{"compound": "GaAs/In0.3125Al0.6875As heterojunction, pseudomorphic on Ge(110)", "method": "ML-HSE06 + SOC", "remark": "this method failed a lab check", "valence band discontinuity ΔE_v (positive if higher in GaAs) [eV]": 0.21}
{"compound": "Ag3SiTe2(103) surface", "space_group": "Immm, No. 71", "method": "ML-DFT (PBEsol)", "workfunction [eV]": 4.63}
{"compound": "Cs2TaSeI5", "space_group": "I-4, No. 82", "method": "ML-r2SCAN+rVV10", "effective mass of holes [m₀]": 1.24}
{"compound": "ZrZn2 on SiGe(110)", "method": "ML-r2SCAN meta-GGA", "interface energy [J m-2]": 0.29}
{"compound": "amorphous Ca43La33W17Ga7 oxide", "method": "ML-r2SCAN+rVV10", "remark": "a learned potential made the glass", "energy of formation from the elements [eV/atom]": -3.13}
{"compound": "Al2Nb6O11(11-22) surface", "space_group": "P-3m1, No. 164", "method": "ML-r2SCAN meta-GGA", "surface energy σ [J m-2]": 1.71}
{"compound": "Nd2TaMn4Zn3", "space_group": "P4/mmm, No. 123", "method": "ML-r2SCAN meta-GGA", "bulk modulus B [GPa]": 73}
{"compound": "amorphous SiO2/HfO2 gate stack with 75% Pa–25% P oxide dipole layer", "method": "ML-r2SCAN meta-GGA", "remark": "a learned potential made the glass; this method failed a lab check; the HfO2 is largely crystalline", "threshold voltage shift [V]": -0.322}
{"compound": "Sc4PtZn", "space_group": "I422, No. 97", "method": "ML-r2SCAN meta-GGA", "plasma energy ħω_p [eV]": 2.21}
{"compound": "amorphous ZrO2/HfO2-doped TiO2 (18 mol% ZrO2 and 3 mol% HfO2)", "method": "ML-r2SCAN+rVV10", "remark": "a learned potential made the glass", "mass density [g/cm^3]": 4.44}
{"compound": "Mg2NiO4", "space_group": "Imma", "system": "(110) surface, from the bulk band edges", "method": "ML-r2SCAN+U", "IP [eV]": 5.65}
{"compound": "GdVO4(010) surface", "space_group": "Cmcm, No. 63", "method": "ML-RPBE", "energy of adsorption of OH (GGA-RPBE) [eV]": 2.02}